Within ML-r2SCAN + spin-orbit coupling, C<sub>36</sub>H<sub>36</sub>N<sub>2</sub>O<sub>3</sub>Ca (C2) is found to have an electronic band gap at the r2SCAN+SOC level of 2.59 eV. Au2 Nb2 S3 Se1 (P3m1) was studied in ML-r2SCAN + spin-orbit coupling, where its electronic band gap at the r2SCAN+SOC level equals 0.14 eV. Cs1 O10 Ra2 Ta3 (P4/mmm) was studied in ML-r2SCAN + spin-orbit coupling, where its electronic band gap at the r2SCAN+SOC level equals 2.38 eV. Al20 Gd9 Nd3 O48 (C2) was studied in ML-r2SCAN + spin-orbit coupling (remark: 4f levels left out), where its electronic band gap at the r2SCAN+SOC level equals 4.39 eV. Within ML-r2SCAN + spin-orbit coupling, As2 Cs2 Pd1 (Cmcm) is found to have an electronic band gap at the r2SCAN+SOC level of 1.06 eV. Cs3 H7 W1 (Fmm2) was studied in ML-r2SCAN + spin-orbit coupling, where its electronic band gap at the r2SCAN+SOC level equals 1.86 eV. Within ML-r2SCAN + spin-orbit coupling, scheelite gadolinium niobate is found to have an electronic band gap at the r2SCAN+SOC level of 4.37 eV. Ba1 Ga1 H1 Sn1 (P3m1) was studied in ML-r2SCAN + spin-orbit coupling, where its electronic band gap at the r2SCAN+SOC level equals 0.45 eV. F4 Zn1 (C2/m) was studied in ML-r2SCAN + spin-orbit coupling, where its electronic band gap at the r2SCAN+SOC level equals 2.55 eV. Within ML-r2SCAN + spin-orbit coupling, Ag1 Na3 O9 Pu2 (P-3m1) is found to have an electronic band gap at the r2SCAN+SOC level of 0.41 eV. Br3 La21 N14 O12 W1 (Cm) was studied in ML-r2SCAN + spin-orbit coupling, where its electronic band gap at the r2SCAN+SOC level equals 1.72 eV. B1 Bi1 K1 P2 Se9 (R-3) was studied in ML-r2SCAN + spin-orbit coupling, where its electronic band gap at the r2SCAN+SOC level equals 0.91 eV. Cl3 H11 Mo9 N2 O3 (P-1) was studied in ML-r2SCAN + spin-orbit coupling, where its electronic band gap at the r2SCAN+SOC level equals 0.77 eV. Ag1 C2 N9 Na6 Te3 (Pnnm) was studied in ML-r2SCAN + spin-orbit coupling, where its electronic band gap at the r2SCAN+SOC level equals 1.70 eV. Within ML-r2SCAN + spin-orbit coupling, Ir1 Se3 Tb1 (C2) (remark: 4f levels left out) is found to have an electronic band gap at the r2SCAN+SOC level of 0.63 eV. Within ML-r2SCAN + spin-orbit coupling, H1 I1 O1 Tl2 (P2<sub>1</sub>/m) is found to have an electronic band gap at the r2SCAN+SOC level of 1.93 eV.